Learned estimates of DFT results for real and hypothetical materials

| Compound | Theory | Remark | W_sep [J m⁻²] |
|---|---|---|---|
| cubic Pd (111) covered by cubic Co2MnSi (110) | ML-r2SCAN+rVV10 | this method failed a lab check | 4.4 |
| orthorhombic TaIrTe4 (001) covered by hexagonal Mn5Ge3 (0001) | ML-r2SCAN+rVV10 | this method failed a lab check | 1.1 |
| tetragonal Ca4Sb2O (001) covered by cubic Cu (111) | ML-r2SCAN+rVV10 | this method failed a lab check | 1.3 |
| cubic MgO (100) covered by tetragonal TaNi2 (110) | ML-r2SCAN+rVV10 | this method failed a lab check | 1.2 |
| orthorhombic LaAsTe (001) covered by cubic AgBr (100) | ML-r2SCAN+rVV10 | this method failed a lab check | 1.0 |
| rhombohedral MgPdF6 (0001) covered by tetragonal SrAu2O4 (110) | ML-r2SCAN+rVV10 | this method failed a lab check | 1.7 |
| P42/mnm TaO2(100) on Fm-3m NaF(100) | ML-r2SCAN+rVV10 | this method failed a lab check | 0.5 |
| orthorhombic RuB2 (001) covered by cubic LaZn (110) | ML-r2SCAN+rVV10 | this method failed a lab check | 3.4 |